Estimates from a network trained on simulations for real and hypothetical materials (not calculations):

At the ML-r2SCAN+rVV10 level, tetragonal Pb2ZrTiO6(100) [perovskite (110)] on a cubic ScAs(100) substrate (remark: this method failed a lab check) shows a work per unit area to separate the interface into two free surfaces of 1.60 J m⁻².
According to ML-r2SCAN, an amorphous SiO2–HfO2 dielectric stack incorporating an interlayer of cesium oxide (remark: a learned potential made the glass; this method failed a lab check; the HfO2 is largely crystalline) has a shift in threshold voltage of -2.185 V.
At the ML-r2SCAN level, the Sc2RhZr (311) surface [Fm-3m, #225] shows a r²SCAN adsorption energy of H2O of -1.04 eV.
According to ML-r2SCAN+rVV10 with HSE06 band edges, a film of rhombohedral CaCN2(01-12) on monoclinic Pb2O3(100) has a VBO (CaCN2 − Pb2O3) of 0.56 eV.